Machine-learning estimates (not simulated directly):

compound	symmetry	case	functional	remark	result
a-Si-Ti-Al-O-N (cation ratio Si:Ti:Al = 45:33:22, N/(N+O) = 0.21)	-	-	ML-DFT (r2SCAN)	a learned potential made the glass	estimated electronic gap counting tail states 2.17 eV
Ag1 Bi1 Ge1 Se3	C2	-	ML-r2SCAN+rVV10	-	estimated bandgap energy 0.55 eV
Ba1 Pd1 Pt1 Sn2	P4/nmm	-	ML-DFT (r2SCAN)	-	estimated bandgap energy 0.00 eV
La2Ir2Ga	Cmce	-	ML-DFT (r2SCAN)	-	free-carrier plasma frequency 2.86 eV
Ag	-	single platinum impurity atom	ML-DFT (r2SCAN)	-	solution energy E$_{sol}$ (elemental solute reference) -0.01 eV
a-Mo–H (97 at.% Mo and 3 at.% H, ρ = 3.367 g/cm³)	-	-	ML-r2SCAN+rVV10	a learned potential made the glass	modulus of elasticity in tension 370 GPa
Cs4Sn2I3Cl9	Cmm2	-	ML-DFT (r2SCAN)	-	modulus of rigidity (G) 5.2 GPa
P6/mmm LaZn5(10-10) on Fm-3m BaS(100)	-	-	ML-r2SCAN+rVV10 with HSE06 band edges	this method failed a lab check	barrier height Φ$_{Bn}$ 0.46 eV
Fe$_2$B/AlSb (001) interface	-	-	ML-DFT (r2SCAN)	-	interfacial energy γ 2.39 J/m^2
C$_{19}$H$_{24}$N$_4$O$_3$(110) slab	P1	-	ML-r2SCAN+rVV10	-	γ$_{surf}$ 0.12 J/m^2
La4 Nb1 Sb4(110) slab	I4/m	-	ML-DFT (r2SCAN)	-	workfunction 3.17 eV
KTaO3/NaNbO3 on SrTiO3(001)	-	-	an ML model of a dielectric-dependent hybrid + SOC	this method failed a lab check	valence band lineup (KTaO$_3$ measured from NaNbO$_3$) -0.09 eV
a-Ge–Se–S (6 at.% Ge, 63 at.% Se and 31 at.% S)	-	-	ML-r2SCAN+rVV10	a learned potential made the glass	formation energy E$_f$ 0.05 eV per atom
C7N2Te2F5	C2/c	-	ML-r2SCAN+rVV10	-	bulk modulus B 15.9 GPa
Nb1 Rh7(001) slab	I4/mmm	-	ML-RPBE	-	RPBE adsorption energy of H -0.47 eV
Mg1 O6 V2	Pbcn	Ni$_{O}$ defect	ML-r2SCAN with HSE06 band edges	further charges may be stable	(+/0) CTL above the VBM 2.91 eV
Cd1 F6 Fe1 Li1	P$\bar{3}$1c	temperature: 300 K	ML-DFT (r2SCAN)	-	κ$_{lat}$ without phonon-isotope scattering 2.75 W m⁻¹ K⁻¹
ZnGeO$_3$ (0001) [R$\bar{3}$]/Al$_2$TiO$_5$ (010) [Cmcm] heterointerface	-	-	ML-r2SCAN+rVV10 with HSE06 band edges	-	valence band lineup (ZnGeO$_3$ measured from Al$_2$TiO$_5$) 1.31 eV
amorphous As44Ge29Se27	-	-	ML-r2SCAN with HSE06's shift	a learned potential made the glass; this method failed a lab check	estimated E$_g$ (Tauc) 0.85 eV
La3Si4Al4	Immm	(112) surface	ML-r2SCAN+rVV10	-	workfunction 3.78 eV
Al5 Pt1	C2/m	-	ML-DFT (r2SCAN)	-	bulk modulus B 108 GPa
monolayer InSe on As(0001)	-	-	ML-r2SCAN+rVV10 with HSE06 band edges	this method failed a lab check	barrier height Φ$_{Bn}$ 0.51 eV
a-SiLaMgO$_x$ (Si:La:Mg = 53:41:6)	-	-	ML-DFT (r2SCAN)	a learned potential made the glass	energy of formation -3.29 eV per atom
monolayer MoTe2 on Ti(10-11)	-	-	ML-r2SCAN+rVV10 with HSE06 band edges	this method failed a lab check	barrier height Φ$_{Bn}$ 0.67 eV